Surrogate-model predictions

At the surrogate HSE06 level, one Be atom in place of a host C atom next to a single Sb atom replacing Si in 4H-SiC shows a binding energy (positive if they attract) (Be_C(-2) + Sb_Si(+1) → Be_C–Sb_Si(-1)) of 1.68 eV.

At the estimated HSE06 level, the Br_O-Cr_i complex in rutile GeO2 shows a complex binding energy for total charge +4 of -1.09 eV.

At the estimated HSE06 level, an extra, interstitial Co atom next to interstitial H in bixbyite Y2O3 shows a binding energy with pair and constituents neutral of 3.05 eV.

At the ML-HSE06 level, Ga on Si's site next to Sb on Si's site in beta-Si3N4 (P63/m) shows a neutral complex dissociation energy of 4.23 eV.

At the ML-estimated HSE06 level, a complex of one Cd atom in place of a host Hf atom and an interstitial K atom at nearest-neighbour separation in monoclinic HfO2 shows a binding energy (positive if they attract) (Cd_Hf(0) + K_i(+1) → Cd_Hf–K_i(+1)) of 0.54 eV.

At the ML-estimated HSE06 level, a complex of one Na atom in an interstitial position and the Mg_C substitutional defect at nearest-neighbour separation in cubic diamond (C) shows a binding energy with the Fermi level at mid-gap of 3.17 eV.

According to ML-estimated HSE06, the Mn-on-In substitution paired with Si substituting for In at nearest-neighbour distance in bixbyite In2O3 (Ia-3) has a binding energy (positive if they attract) (Mn_In(+2) + Si_In(+1) → Mn_In–Si_In(+3)) of -0.06 eV.

At the ML-estimated HSE06 level, substitutional N on the Si site directly beside the W_Ge substitutional defect in zinc-blende SiGe (F-43m) (an ordered alloy) shows a neutral binding energy of 1.65 eV.

According to ML-predicted HSE06, Cu on Si's site next to interstitial O in α-quartz SiO2 (P3221) has a binding energy (Fermi level at the valence band's top) of 2.05 eV.

At the ML-predicted HSE06 level, Ga on the Mo site paired with Ti on the Mo site in molybdenite (MoS2) (P63/mmc) shows a binding energy of the -3 complex of -0.41 eV.

According to estimated HSE06, S on O's site next to a vacancy of Al in corundum (Al2O3) has a pair binding energy at total charge +3 of 6.95 eV.

At the estimated HSE06 level, an interstitial Cr atom next to the Ti-on-Hf substitution in HfZrO4 (Pc) (an ordered alloy) shows a binding energy (attraction positive) for Ti_Hf(-2) + Cr_i(-2) → Ti_Hf–Cr_i(-4) of -0.09 eV.

According to ML-HSE06, the Fe_Al-Zr_Al pair in wurtzite AlN (P63mc) has a fixed-charge binding energy for Fe_Al(-1) + Zr_Al(-1) → Fe_Al–Zr_Al(-2) of 0.38 eV.

At the estimated HSE06 level, the Cr interstitial in the first coordination shell of a single Se atom replacing O in fluorite CeO2 shows an equilibrium binding energy at mid-gap of 0.43 eV.

At the ML-HSE06 level, Li on Ga's site next to a vacancy of Ga in β-Ga2O3 shows a binding energy (positive if they attract) (between neutral defects) of 1.56 eV.

According to ML-estimated HSE06, Ba substituting for Al adjacent to an extra Cu atom between lattice sites in rhombohedral LaAlO3 has an equilibrium binding energy at mid-gap of 0.48 eV.

According to ML-HSE06, an Ag atom occupying a Zn site paired with a V_In vacancy in InGaZnO4 (P2/m) (an ordered alloy) has a binding energy (positive if they attract) (Ag_Zn(0) + v_In(0) → Ag_Zn–v_In(0)) of 0.81 eV.

At the estimated HSE06 level, a complex of the H interstitial and a single Si vacancy at nearest-neighbour separation in sinoite (Si2N2O) shows a stabilization energy of the pair in v_Si(-2) + H_i(+1) → v_Si–H_i(-1) of 3.95 eV.

According to ML-estimated HSE06, Zr in place of one Sn atom beside a Ca atom occupying a Sn site in rutile SnO2 (P42/mnm) has a fixed-charge binding energy (q = +2) of 0.53 eV.

At the ML-predicted HSE06 level, Ba on Zr's site next to C on O's site in monoclinic ZrO2 (P21/c) shows a binding energy associated with Ba_Zr(-2) + C_O(0) → Ba_Zr–C_O(-2) of 1.13 eV.

According to ML-HSE06, a fluorine atom occupying a tellurium site paired with substitutional phosphorus on the zinc sublattice in zinc-blende ZnTe has an energy lowering upon pairing, F_Te(+1) + P_Zn(+1) → F_Te–P_Zn(+2) of 0.43 eV.

According to ML-estimated HSE06, a single Mn interstitial next to one Ni atom in an interstitial position in rutile TiO2 has a binding energy (positive if they attract) (Mn_i(0) + Ni_i(0) → Mn_i–Ni_i(0)) of 0.29 eV.

At the ML-predicted HSE06 level, a nearest-neighbor pair of a manganese atom at an interstitial site and the fluorine vacancy in CaF2 (Fm-3m) shows an energy gain upon v_F(0) + Mn_i(0) → v_F–Mn_i(0) of 1.17 eV.

At the ML-HSE06 level, interstitial Cl next to interstitial Ga in zinc-blende GaP (F-43m) shows a charge-conserving binding energy for Cl_i(+1) + Ga_i(+1) → Cl_i–Ga_i(+2) of 0.73 eV.

At the ML-predicted HSE06 level, the Bi_Ge-Cl_Ge pair in germanium shows a binding energy (positive if they attract) (Fermi level at the conduction band's bottom) of 1.45 eV.

According to surrogate HSE06, Li on Zn's site next to Sc on Zn's site in wurtzite ZnO (P63mc) has a stabilization energy of the pair in Li_Zn(-1) + Sc_Zn(+1) → Li_Zn–Sc_Zn(0) of 0.59 eV.

According to ML-estimated HSE06, Re on Ga's site next to interstitial Cu in zinc-blende GaAs has a fixed-charge binding energy for Re_Ga(+1) + Cu_i(+1) → Re_Ga–Cu_i(+2) of 0.02 eV.

According to surrogate HSE06, an I_Te substitution paired with W replacing a Cd atom in zinc-blende CdTe has a binding energy (positive if they attract) (I_Te(+1) + W_Cd(0) → I_Te–W_Cd(+1)) of 0.34 eV.

According to estimated HSE06, a chromium atom at an interstitial site beside an arsenic atom occupying a silicon site in silicon has a binding energy (positive if they attract) (As_Si(+1) + Cr_i(0) → As_Si–Cr_i(+1)) of 0.11 eV.

According to ML-predicted HSE06, a nearest-neighbor pair of tungsten substituting for gallium and a S_N substitution in wurtzite GaN (P63mc) has a binding energy of the complex formed via S_N(+1) + W_Ga(0) → S_N–W_Ga(+1) of 0.41 eV.

At the ML-predicted HSE06 level, a complex of Y on the La site and a Ni atom at an interstitial site in hexagonal La2O3 shows a neutral binding energy of 0.28 eV.

At the ML-HSE06 level, substitutional C on the As sublattice next to interstitial Li in CuAu-type InGaAs2 (an ordered alloy) shows a charge-conserving binding energy for C_As(-1) + Li_i(+1) → C_As–Li_i(0) of 0.33 eV.